compound	symmetry	functional	photon energy at which the direct absorption coefficient reaches 1 μm⁻¹ [eV]
K<sub>3</sub>Sc<sub>2</sub>RhO<sub>6</sub>	C2/m	ML-r²SCAN shifted to the HSE06 gap	4.1
hafnium carbodiimide (Hf(CN<sub>2</sub>)<sub>2</sub>)	Pn-3m	ML-r²SCAN shifted to the HSE06 gap	4.2
K2VSe3	Cmcm	ML-r²SCAN+rVV10 shifted to the HSE06 gap	1.5
C8H7GeIN3	P-1	ML-r²SCAN+rVV10 shifted to the HSE06 gap	2.1
potassium metaphosphate (KPO<sub>3</sub>)	Pbcn	ML-r²SCAN shifted to the HSE06 gap	7.9
Ag<sub>7</sub>AsSe<sub>6</sub>	P2<sub>1</sub>3	ML-r²SCAN shifted to the HSE06 gap	1.1
SrAlH<sub>5</sub>	P2<sub>1</sub>/c	ML-r²SCAN shifted to the HSE06 gap	4.4
Sr<sub>8</sub>Ce<sub>7</sub>Tl<sub>16</sub>SnSe<sub>4</sub>S<sub>28</sub>	Cm	ML-r²SCAN+rVV10 shifted to the HSE06 gap	1.5